Predictions of a model fitted to DFT for materials that may not exist.

[ML-hybrid DFT (HSE06)] Sn2GeSe3 (space group P3m1): estimated energy gap = 0.30 eV
[ML-RPBE] Au3P2 (0 1 1) surface (space group Cmcm): adsorption energy of CH3 calculated with the RPBE functional = 0.42 eV
[ML-HSE06 + spin-orbit coupling] In0.625Al0.375As0.625Sb0.375–Cd0.0625Mg0.9375S0.6875Se0.3125 heterointerface on AlP0.5Sb0.5(001) (remark: this method failed a lab check): barrier height for holes going from In0.625Al0.375As0.625Sb0.375 to Cd0.0625Mg0.9375S0.6875Se0.3125 = 2.44 eV
[ML-r2SCAN+rVV10] ZrC(100) on GeS(001) (remark: this method failed a lab check): work of separation (WoS) = 0.93 J/m2
[ML-hybrid DFT (HSE06)] ZrTl2Si3O9 (space group P63/m), neutral O vacancy (VO), O-rich conditions: E_form = 5.61 eV
[ML-hybrid DFT (HSE06)] V3CaS7 (1 1 0) surface (space group Pnma), from the bulk band edges: E_vac − E_VBM = 6.36 eV
[ML-DFT (r2SCAN)] AlAgMg2 (space group Amm2): K0 = 60 GPa
[ML-r2SCAN+rVV10 with HSE06 band edges] IrAs3(100)/MgAl2O4(100) heterointerface: barrier height for holes going from IrAs3 to MgAl2O4 = 4.72 eV
[ML-r2SCAN+rVV10] a-Ge7Te30Se63 (at.%) (remark: a learned potential made the glass): dens. = 4.78 g/cm³
[ML-DFT (r2SCAN)] NaLiS (space group P212121) (remark: without LO-TO splitting): maximum zone-center phonon frequency (no LO-TO splitting) = 423 cm⁻¹
[ML-DFT (r2SCAN)] Pb3Ni4Si (space group P21/m): K0 = 74 GPa
[ML-hybrid DFT (HSE06)] Pt2MnMgO6 (2 0 -1) surface (space group C2/c), from the bulk band edges: E_vac − E_VBM = 6.45 eV